Estimates for ideal, clean interfaces

When MAX-phase Ti2AlN(0001) on a B20 PdGa(100) substrate is calculated with estimated r2SCAN+rVV10, the ideal work of separation is 3.74 J m⁻².
We ran estimated r2SCAN+rVV10 on P63/mmc Hf(10-11) on F-43m AlP(110) (remark: this method failed a lab check: work of separation) and found that its ideal work of separation is 2.62 J m⁻².
We ran estimated r2SCAN+rVV10 on L12 ThRh3(110) on a pyrochlore Bi2Ru2O7(110) substrate and found that its ideal work of separation is 3.7 J m⁻².
When I4/mmm Pt2Si(100) on Im-3m V(110) is calculated with estimated r2SCAN+rVV10, the ideal work of separation is 4.78 J m⁻².
When cubic Mo3Si(100) on a ferroelectric orthorhombic ZrO2(100) substrate is calculated with estimated r2SCAN+rVV10 (remark: this method failed a lab check: work of separation), the ideal work of separation is 2.09 J m⁻².
When L12 NbIr3(111) on a hexagonal SrAg5(11-21) substrate is calculated with estimated r2SCAN+rVV10, the ideal work of separation is 2.77 J m⁻².
We ran estimated r2SCAN+rVV10 on Re(0001)/Ta-terminated Ta2AlC(0001) (remark: this method has passed no lab check, and failed one on pairs that react) and found that its ideal work of separation is 5.6 J m⁻².
We ran estimated r2SCAN+rVV10 on Sr(111) on MgF2(110) (rutile structure) (remark: this method failed a lab check: a work of adhesion's change between two substrates) and found that its ideal work of separation is 0.51 J m⁻².
When cubic CoGa(111) on a hexagonal Hf2S(0001) substrate is calculated with estimated r2SCAN+rVV10, the ideal work of separation is 4.83 J m⁻².
We ran estimated r2SCAN+rVV10 on trigonal TiSe2(0001) on a tetragonal Hf3Ge2(100) substrate and found that its ideal work of separation is 1.84 J m⁻².
We ran estimated r2SCAN+rVV10 on bcc Na(110) on a perovskite SrBiO3(010) substrate (remark: this method failed a lab check: work of separation) and found that its ideal work of separation is 1.91 J m⁻².
We ran estimated r2SCAN+rVV10 on tetragonal TiGa3(001) on an orthorhombic BaSiN2(010) substrate (remark: this method failed a lab check: work of separation) and found that its ideal work of separation is 0.53 J m⁻².
When Amm2 KNbO3(010) on Pnnm InS(100) is calculated with estimated r2SCAN+rVV10, the ideal work of separation is 0.49 J m⁻².
We ran estimated r2SCAN+rVV10 on R-3m KYS2(10-14) on Pnma SrZrO3(101) and found that its ideal work of separation is 1.57 J m⁻².
We ran estimated r2SCAN+rVV10 on orthorhombic Mg2SiO4(010) on an orthorhombic Al2TiO5(010) substrate and found that its ideal work of separation is 1.06 J m⁻².
When P63/mcm Zr5Al3C(10-10) on I4/mcm W2B(001) is calculated with estimated r2SCAN+rVV10, the ideal work of separation is 4.59 J m⁻².
When rhombohedral Ba2NF(10-14) on a tetragonal BiOI(001) substrate is calculated with estimated r2SCAN+rVV10, the ideal work of separation is 0.51 J m⁻².
We ran estimated r2SCAN+rVV10 on orthorhombic PbCl2(100) on a cubic CaS(100) substrate and found that its ideal work of separation is 0.61 J m⁻².
When fcc Pb(110) on a hexagonal Ru(10-11) substrate is calculated with estimated r2SCAN+rVV10, the ideal work of separation is 2.63 J m⁻².
We ran estimated r2SCAN+rVV10 on NiAs-type RhTe(10-11) on a hexagonal TiB2(10-12) substrate and found that its ideal work of separation is 3.24 J m⁻².
When CuAu(101) on TiO2(001) (anatase structure) is calculated with estimated r2SCAN+rVV10 (remark: this method failed a lab check: a work of adhesion's change between two substrates), the ideal work of separation is 0.87 J m⁻².
We ran estimated r2SCAN+rVV10 on Al(111)/Al-terminated V2AlC(0001) (remark: this method has passed no lab check, and failed one on pairs that react) and found that its ideal work of separation is 2.26 J m⁻².
When tetragonal Sm2O2Te(103) on a rhombohedral Sr2NI(11-20) substrate is calculated with estimated r2SCAN+rVV10, the ideal work of separation is 0.86 J m⁻².
We ran estimated r2SCAN+rVV10 on Au(001)/Ti-terminated Ti3SiC2(0001) (remark: this method has passed no lab check, and failed one on pairs that react) and found that its ideal work of separation is 4.57 J m⁻².